A fitted model's guesses for possibly hypothetical materials (not first-principles results)

Q: What does ML-r2SCAN+rVV10 give for Ba2SiTe4 in C2/c (at 300 K)?
A: The median phonon MFP for thermal transport is 12.7 nm.

Q: What does ML-r2SCAN meta-GGA give for monoclinic lutetium niobate in P2/c (temperature: 300 K)?
A: The median phonon MFP for thermal transport is 17.6 nm.

Task: estimate the ML-r2SCAN meta-GGA result for trigonal IrSrAsO6 in P312 (temperature: 300 K).
Answer: median phonon MFP for thermal transport 29.8 nm

Q: What does ML-r2SCAN meta-GGA give for cubic cadmium gallate in Fd-3m (temperature: 300 K)?
A: The median phonon MFP for thermal transport is 72 nm.

Task: estimate the ML-r2SCAN+rVV10 result for Rb4CdP2 in R-3m (at 300 K).
Answer: median phonon MFP for thermal transport 18.1 nm

Q: What does ML-r2SCAN meta-GGA give for monoclinic SnPtO4 in P2/m (temperature: 300 K)?
A: The median phonon MFP for thermal transport is 68 nm.

Q: What does ML-r2SCAN+U give for monoclinic Ir2Ni2ZnLa2O11 in C2/m (temperature: 300 K)?
A: The median phonon MFP for thermal transport is 33.1 nm.

Q: What does ML-r2SCAN meta-GGA give for Ta2RhIrGe2 in Pm (at 300 K)?
A: The median phonon MFP for thermal transport is 90 nm.